Cs3TaSb2F18 (space group Amm2, #38), (1 0 0) slab
functional: ML-r2SCAN+rVV10
E_vac − E_VBM: 9.00 eV

Bi3Se2 (space group I4/mmm, #139)
functional: ML-vdW-DF-cx
estimated VBM–CBM gap: 0.00 eV

amorphous As81Y19 oxide
functional: ML-r²SCAN
remark: a learned potential made the glass
ΔE_f: -2.15 eV/atom

Cr2AlC(0001) (P63/mmc)/AgSbF6(110) (Ia-3) Schottky contact
functional: ML-r2SCAN+rVV10 with HSE06 band edges
remark: this method failed a lab check
n-SBH: 0.47 eV